Rough figures, taken from calculations and perturbed at random

With approximate hybrid DFT (HSE06), we obtain for the F–vacancy pair moving on the O sublattice in rutile TiO$_{2}$ (P4$_{2}$/mnm) (q = +3) (remark: The guest and the vacancy have formal charges of one sign, so they may repel, and be kept together only by the definition) a barrier to long-range migration in three dimensions of 1.06 eV. With approximate hybrid DFT (HSE06), we obtain for a complex of Al substituting for Hf and Sc substituting for Hf (AlHf–ScHf) in o-HfO$_{2}$ (Pca2$_{1}$) (remark: the host may rearrange around Al_Hf–Sc_Hf(0)) an association energy for (Al$_{Hf}$–Sc$_{Hf}$)$^{0}$ formed from Al$_{Hf}^{0}$ + Sc$_{Hf}^{0}$ (energy released on pairing) of 1.14 eV.